Approximate values from a learned model.

Crystal  Symmetry  Method  Remark  Result
PbZrO₃/Sr₀.₅Pb₀.₅ZrO₃ heterostructure on PrScO₃(001)  -  an ML model of a dielectric-dependent hybrid + spin-orbit coupling  this method failed a lab check  hole barrier from the first layer into the second -0.04 eV
1L-PtTe₂ contacted by Y (0001)  -  ML-r²SCAN+rVV10 with HSE06 band edges  this method failed a lab check  electron barrier 0.98 eV
B3 AlSb (100) covered by tetragonal ZrSiS (001)  -  ML-r²SCAN+rVV10  this method failed a lab check  work of separation 0.48 J/m²
NiSi/amorphous HfO₂  -  ML-DFT (r2SCAN)  a learned potential made the glass; this method failed a lab check  effective work function 4.03 eV
melt-quenched amorphous Si₃₇.₆Zr₃.₇O₁₀.₆N₄₈.₁  -  ML-r²SCAN+rVV10  a learned potential made the glass  formation energy -1.42 eV/atom
Fe₅IrPt₄  Pmmm  ML-DFT (r2SCAN)  -  plasma frequency 4.58 eV
Mg₅CuO₆  C2/m  ML-hybrid DFT (HSE06)  -  electronic permittivity 3.32
GeSi5  I-4m2  ML-r²SCAN+rVV10  -  hole mass 0.33 m_e